According to ML-r2SCAN+U, C6H12MnO14P2 (#2) has a magnetization M of 0.14 Bohr magnetons per atom.
At the ML-r2SCAN+rVV10 shifted to the HSE06 gap level, ZnP2O6 (#187) shows a direct absorption onset at α = 1 μm⁻¹ of 7.5 eV.
According to ML-r2SCAN+rVV10, Ga4Tl4NpTe3Se3 (#2) has an electron effective mass m_n* (density of states) of 1.3 m_0.
At the ML-r2SCAN+rVV10 level, AgSbTe4 (#2) shows a cohesive energy per atom of 2.7 eV/atom.
At the ML-r2SCAN+rVV10 level, O12H12Br2BeN2 (#15) shows a m_e* along c of 1.9 m_0.
According to ML-r²SCAN, InPd2RhY3Ge2 (#38) has a g(E_F) of 0.52 per eV per atom.
According to ML-r2SCAN shifted to the HSE06 gap, CuCdSe2O6 (#14) has a birefringence Δn at 589 nm of 0.11.
At the ML-r²SCAN level, AuPdWTi (#99) shows a ν of 0.34.